{"compound": "HfMnAs", "space_group": "P21/m", "method": "ML-PBEsol + SOC", "phonon-limited resistivity at 300 K [μΩ cm]": 111}
{"compound": "scandium cobalt arsenide Sc6Co2As", "space_group": "Immm", "method": "ML-DFT-r2SCAN", "phonon-limited resistivity at 300 K [μΩ cm]": 179}